Machine-learning estimates, not calculations

zinc-blende SiGe, Al on Si's site next to Be on Ge's site, an ordered alloy; ML-estimated HSE06; complex binding energy for total charge -3: -1.01 eV
zinc-blende GaAs, F interstitial immediately neighbouring one Si atom in place of a host As atom; ML-HSE06; binding energy of the complex formed via Si_As(-1) + F_i(-1) → Si_As–F_i(-2): -0.26 eV
4H-SiC [P63mc], Mg on C's site next to vanadium (V, which isn't a vacancy) on Si's site; ML-estimated HSE06 hybrid DFT; binding energy (positive if they attract) (Mg_C(0) + vanadium_Si(0) → Mg_C–vanadium_Si(0)): 1.84 eV
monoclinic HfO2, Y_Hf-Co_i complex; surrogate HSE06; binding energy (positive if they attract) (Y_Hf(-1) + Co_i(+3) → Y_Hf–Co_i(+2)): 0.94 eV
BN [F-43m], Cu_i-Na_i pair; ML-HSE06; Fermi-level-dependent binding energy at the conduction band's bottom: 1.74 eV
Si, interstitial vanadium neighboring a monovacancy; surrogate HSE06; binding energy (positive if they attract) (between neutral defects): 3.05 eV
B1 MgO, carbon replacing a magnesium atom next to substitutional scandium on the magnesium sublattice; ML-predicted HSE06; pair binding energy at total charge 0: 1.08 eV
InGaZnO4 [P2/m], Cd_Zn substitutional defect adjacent to a single Na interstitial, an ordered alloy; ML-predicted HSE06; binding energy when E_F lies at the valence band's top: -0.13 eV